Machine-learning estimates, not calculations

## monoclinic HfO2 [P21/c], Sn on Hf's site next to interstitial Hf
ML-HSE06 results
binding energy (positive if they attract) (Sn_Hf(-2) + Hf_i(-1) → Sn_Hf–Hf_i(-3)): 0.87 eV